compound  symmetry  case  theory  surface energy [J/m2]
TiGe₂O₆(0 1 0)  C2/m  -  ML-DFT (r2SCAN)  1.00
NaGeP(0001)  P6₃mc  -  ML-DFT (r2SCAN)  0.60
FrYMnSe3  Cmcm  (001) surface  ML-r²SCAN+rVV10  0.52
Y₃SnN₂(101̄0)  P6₃/mmc  -  ML-r²SCAN+rVV10  1.33
Fe₂SbTe₃(1 0 2̄)  Pm  -  ML-DFT (r2SCAN)  0.40
CsYSiO₄(0 0 1)  P2₁/c  -  ML-DFT (r2SCAN)  0.37
YIr₂B₂(1 1 1)  Pmna  -  ML-r²SCAN+rVV10  2.25
Y₂SbTe(202̄1)  P6₃/mmc  -  ML-DFT (r2SCAN)  0.81